Task: estimate the ML-r²SCAN result for BaSi11Al (space group C2/m).
Answer: Debye-averaged speed of sound 4.79 km/s

Q: What does ML-r²SCAN give for tetragonal U2TaCoIr2Al2 (space group P-4m2)?
A: The Debye-averaged speed of sound is 2.35 km/s.

Task: estimate the ML-r²SCAN+rVV10 result for tetragonal TcNCl4 (space group I4).
Answer: Debye-averaged speed of sound 1.95 km/s

Task: estimate the ML-r²SCAN result for orthorhombic Gd2PCl3 (space group Pbcn).
Answer: Debye-averaged speed of sound 2.48 km/s

Task: estimate the ML-r²SCAN result for hexagonal TbMoZn (space group P-62m).
Answer: Debye-averaged speed of sound 2.52 km/s

Q: What does ML-r²SCAN give for La2ScP3 (space group Pmma)?
A: The Debye-averaged speed of sound is 3.54 km/s.

Task: estimate the ML-r²SCAN+rVV10 result for Sr3SnTe4 (space group P4/mmm).
Answer: Debye-averaged speed of sound 2.37 km/s

Q: What does ML-r²SCAN give for tetragonal GaNi28Sn2Ge (space group P4/mmm)?
A: The Debye-averaged speed of sound is 3.43 km/s.